Estimated by a model fitted to DFT

Crystal; Method; Remark; Work per unit area to separate the interface into two free surfaces [J/m²]
Fm-3m CoSi2(110) on Pm-3m ScRh3(110); ML-predicted r2SCAN+rVV10; -; 4.4
WC-type MoP (0001)/tetragonal Y2BiO2 (001); ML-predicted r2SCAN+rVV10; -; 3.4
tetragonal YSi2 (001)/fcc Pt (110); ML-predicted r2SCAN+rVV10; -; 5
P-6m2 TaN(10-11) on F-43m YPtSb(110); ML-predicted r2SCAN+rVV10; this method failed a lab check: work of separation; 3.1
tetragonal Nb3B2 (100)/β′-NbRu (111); ML-predicted r2SCAN+rVV10; -; 5.3
P63/mmc Nb2GaC(0001) on P6/mmm SrPd5(11-21); ML-predicted r2SCAN+rVV10; -; 4.5
tetragonal W5Si3 (101)/Chevrel-phase Mo3Te4 (10-11); ML-predicted r2SCAN+rVV10; -; 2.1
cubic NdSe (100)/cubic ZnGa2O4 (100); ML-predicted r2SCAN+rVV10; this method failed a lab check: work of separation; 2.5
P63/mmc Lu(10-10) on P-31m Ta2N(0001); ML-predicted r2SCAN+rVV10; -; 4.3
monoclinic InGa3N4 (010) [wurtzite (11-20)]/hexagonal ZnO (11-20); ML-predicted r2SCAN+rVV10; -; 3.3
trigonal MgI2 (0001)/orthorhombic BiF3 (101); ML-predicted r2SCAN+rVV10; -; 0.2
pyrite-type RuTe2 (100)/tetragonal HgCdTe2 (112) [zincblende (110)]; ML-predicted r2SCAN+rVV10; -; 0.7